Estimates, from a fitted model

ML-estimated shear modulus [GPa]:
Tm2S6W | 24.9
Fe0.08Ni0.92 | 86
Sr3Cr2N5 | 50
AlBAu | 64
Cu2SnO4 | 55
BaP2Cu3H2O10 | 36.6
MgGa2Ge2 | 29.2
K3Ho2Ni3H15 | 23.3
Fe2.925Ca0.0729Sr0.0081Mg0.069Al1.9Si3O12 | 94
Ti3Cr2Ge | 69
ordered Ta0.5Nb1.5Pt (Fmm2, No. 42) | 90
Zr2S3 | 46.0
Ti3Si0.3Ge0.7C2 | 133
Hf0.5Zr0.5N1.33 | 143
Sr3As2O8 | 41.0
ordered Al0.5Ga0.5Ti | 72